{"formula": "AgP15", "sg": "P-1", "case": "substitutional Ca on the P site", "xc": "ML-hybrid DFT (HSE06)", "remark": "further charges may be stable", "(0/1+) CTL above the VBM [eV]": 0.38}
{"formula": "CsMgNpTe3", "sg": "Cmcm", "case": "neutral Te vacancy, Te-rich", "xc": "ML-r²SCAN+rVV10", "ΔEf [eV]": 3.70}
{"formula": "amorphous Si55Zn32Ag13 oxide", "xc": "ML-DFT (r2SCAN)", "remark": "a learned potential made the glass", "ε(0)": 7.17}
{"formula": "a-S51Te30In19", "xc": "ML-r²SCAN+rVV10", "remark": "a learned potential made the glass", "E-modulus [GPa]": 27.1}
{"formula": "Co3BiPdS", "sg": "Fm-3m", "xc": "ML-r²SCAN+rVV10", "compression modulus [GPa]": 126}
{"formula": "Pd(TiO3)2", "sg": "P21/c", "case": "at 300 K", "xc": "ML-r²SCAN+rVV10", "κL (isotopically pure) [W m⁻¹ K⁻¹]": 8.6}
{"formula": "F-43m YPtSb(110) on Fd-3m Si(111), fit 3", "xc": "ML-r²SCAN+rVV10 with HSE06 band edges", "Ev(YPtSb) - Ev(Si) [eV]": 0.66}
{"formula": "Zr7MoO16", "sg": "P1", "case": "one zirconium and one oxygen atom with their lattice sites swapped, charge: 0", "xc": "ML-DFT (r2SCAN)", "antisite pair formation energy (nearby sites) [eV]": 9.72}
{"formula": "Fe3IrAl4", "sg": "Pmmm", "case": "Al vacancy diffusion, path: the easiest", "xc": "ML-r²SCAN on a learned potential's paths", "E_mig [eV]": 1.03}
{"formula": "TlW3Re3S8", "sg": "R3", "xc": "ML-G0W0 with spin-orbit coupling", "estimated band gap Eg [eV]": 1.61}
{"formula": "La2NiIr4Ge3", "sg": "P-4m2", "xc": "ML-DFT (r2SCAN)", "formation enthalpy [eV atom⁻¹]": -0.76}
{"formula": "AuAlB2", "sg": "Cmc21", "xc": "ML-DFT (r2SCAN)", "formation enthalpy [eV atom⁻¹]": -0.04}